These calculated values have been blurred a little, so none is exact.

In approximate r2SCAN, the free energy of segregation to grain boundaries associated with platinum containing dissolved chlorine at 450 kelvin is -1.2 eV.
In the approximate r2SCAN description of migration of the Ga_{Y}–V_{Y} pair in bixbyite yttrium sesquioxide (q = -3), the top of the highest hop in which the guest moves is 1.0 eV.
Within the approximate HSE06 approximation, the energy relative to the main interface site (in place of Ge, in the third atomic layer of Si0.25Ge0.75) for Sb_Ge or Sb_Si at the Ge/Si0.25Ge0.75(001) heterointerface (1.59×10¹⁴ per cm²) (remark: the alloy is an ordered stand-in) takes the value 0.01 eV.
With approximate HSE06, the transition level below conduction band (0/-1) for an As vacancy paired with a Be dopant on an Al site in aluminium arsenide (AlAs) is about 0.33 eV.
Method: approximate HSE06; property: valence band offset (Si0.5Ge0.5 less Si); structure: the interface between the Si0.5Ge0.5 film and the Si(110) substrate (remark: the alloy is an ordered stand-in); value: 0.53 eV.
Estimated hole barrier for the Si(111)/Ir2Si interface, with segregated P (remark: this method failed its lab check) (approximate r2SCAN with HSE06 band edges): 0.79 eV.
Our approximate r2SCAN+rVV10 with HSE06 band edges estimate of the electron barrier from the lower sheet into the upper for HfS3 on GeS is about -1.89 eV.
When Ag_{i} diffusion in zinc-blende boron nitride (q = +1) is treated with approximate r2SCAN, the migration barrier (in all three dimensions) is 2.0 eV.
If you need the binding energy (positive if they attract) (between neutral defects) for a Ga vacancy paired with a Zn dopant on a Ga site in gallium mononitride (GaN) (remark: Zn_Ga–v_Ga(0) can rearrange into a lower defect; the host may rearrange around Zn_Ga–v_Ga(0); Zn_Ga–v_Ga can rearrange into a lower defect), approximate HSE06 gives 0.84 eV.
Note on migration of the Cr_{Ta}–V_{Ta} pair in bcc elemental tantalum: vacancy formation energy with approximate r2SCAN is about 2.8 eV.
The approximate HSE06 functional places the binding energy (positive if they attract) (between neutral defects) for a N dopant on an O site paired with a Ge dopant on a Zr site in m-zirconium(IV) oxide at about 1.01 eV.
According to approximate HSE06, the binding energy (positive if they attract) (between neutral defects) for H in an interstitial position paired with a N dopant on an O site in hafnium(IV) oxide (HfO2) (Pca2_1) equals about 4.2 eV.
System: Ga for Si in plane 2 (site 1, with 1 Ti and 4 Si as neighbours) at a contact of amorphous Ti0.50Si0.50 on Si, wide sample 1; functional: approximate r2SCAN (Ansatz, unrelaxed); segregation energy from the bulk: -0.8 eV.
The free energy of segregation to grain boundaries that approximate r2SCAN assigns to In in Ru at 400 K is -0.86 eV.
